{"compound": "orthorhombic Ca₂YAg₃", "space_group": "No. 65", "method": "ML-r²SCAN", "ħω_p (intraband, unscreened) [eV]": 4.76}